- silver (P6₃/mmc, No. 194), dilute As solute: ML-DFT (r2SCAN) heat of solution with respect to the pure elemental solute 0.32 eV
- amorphous Ba45N40H15 at 2.310 g/cm³: ML-DFT (r2SCAN) (remark: a learned potential made the glass) static dielectric constant 17.0
- BeSiZr₂ (Amm2, No. 38): ML-DFT (r2SCAN) electrical resistivity at 300 K 28.9 micro-ohm cm
- Cl₉Cu₂Na₃Pd (P3̄m1, No. 164): ML-hybrid DFT (HSE06) predicted E_gap 0.00 eV
- monoclinic ScTaO₄ (010)/orthorhombic K₂S₃ (010) heterojunction: ML-r2SCAN+rVV10 with HSE06 band edges valence band discontinuity ΔE_v (positive if higher in ScTaO₄) -2.60 eV
- monolayer GaTe on W(111): ML-r2SCAN+rVV10 with HSE06 band edges (remark: this method failed a lab check) electron Schottky barrier 1.11 eV
- MoSSe monolayer (Se side down) on a TiC (100) electrode: ML-r2SCAN+rVV10 with HSE06 band edges (remark: this method failed a lab check) electron Schottky barrier 0.93 eV
- AsFSrZn (P4/nmm, No. 129), C atom occupying an As lattice site: ML-DD-RSH-CAM (remark: further charges may be stable) (−/0) charge transition level above the VBM 0.64 eV